Values estimated by a neural network:

Ta3Si/a-HfSiO4, with 7 interfacial O atoms per nm² by ML-r²SCAN (remark: a learned potential made the glass) → rigid work of separation 1.50 J/m²
LaW2Si2C (P4/mmm), (001) surface by ML-RPBE → OH adsorption energy (RPBE) -1.50 eV
InZn3AgS5 (P1) by ML-r²SCAN → elastic shear modulus 25.9 GPa
NpPbK2O6 (Fm-3m) by ML-r²SCAN → clamped-ion dielectric permittivity ε(∞) 5.20
Sn(100) on top of Ta3N5(011) by ML-r2SCAN+rVV10 with HSE06 band edges → n-type Schottky barrier 0.00 eV
a-SnO2–SiO2–MgO (55 mol% SnO2, 32 mol% SiO2, 13 mol% MgO) by ML-r2SCAN+rVV10 (remark: a learned potential made the glass) → Young's modulus of elasticity 101 GPa
CrSi3/a-ZrO2 by ML-r²SCAN (remark: a learned potential made the glass; this method failed a lab check) → effective workfunction Φ_eff 3.92 eV
AlCrLa2O6 (R-3), neutral missing oxygen atom, O-rich by ML-r2SCAN+rVV10 → energy of formation 6.10 eV
I4/mmm In(101)/P4/nmm NaCdAs(001) by ML-r2SCAN+rVV10 with HSE06 band edges (remark: this method failed a lab check) → n-type Schottky barrier 0.10 eV
LiMg2ZnInO5 (P1) by ML-HSE06 → predicted electronic band gap 3.75 eV
a-Si0.74B0.26O1.14N0.49 by ML-r²SCAN (remark: a learned potential made the glass) → ε_s 4.68
WCa2O5 (C2) by ML-r²SCAN → clamped-ion dielectric permittivity ε(∞) 3.43
C19H14O2 (P-1) by ML-HSE06 → clamped-ion dielectric permittivity ε(∞) 3.12
β-Al1.25In0.25Ga0.5O3–β-AlInxGa1−xO3 (x = 0.5) heterointerface on β-AlIn0.5Ga0.5O3(010) by an ML model of a dielectric-dependent hybrid + SOC (remark: this method failed a lab check) → conduction band discontinuity ΔE_c (positive if higher in β-AlIn0.5Ga0.5O3) -0.65 eV
Ca3FeNi2Co2N4 (Cmm2) by ML-PBEsol → predicted electronic band gap 0.00 eV
CaTh4P6O24 (P312) by ML-r²SCAN → r2SCAN electronic dielectric constant 2.97
paraelectric hexagonal GaYO3 by ML-r2SCANh → predicted electronic band gap 4.31 eV
SrC2N2Te2 bilayer by ML-r2SCAN+rVV10 (remark: this method failed a lab check) → W_sep 0.257 J/m²
SbAsO3 (P21/c) by ML-r²SCAN (remark: without LO-TO splitting) → top zone-centre optical mode 805 cm^-1
RhSrPF (001) surface (P4/nmm) by ML-RPBE → S adsorption energy (RPBE) -1.07 eV
Al4GeC4 (10-10) surface (P63mc), from the bulk band edges by ML-HSE06 → ionisation energy 4.81 eV
TaTi3Si4 (P41212) by ML-PBEsol → predicted electronic band gap 0.00 eV
a-C30H42Si28 (2.326 g/cm3) by ML-r2SCAN+rVV10 (remark: a learned potential made the glass) → Young's modulus of elasticity 162 GPa
Fe2Ta3Ba5C4N6 (Cmmm) by ML-r2SCAN+rVV10 → formation energy from the elements -0.77 eV atom⁻¹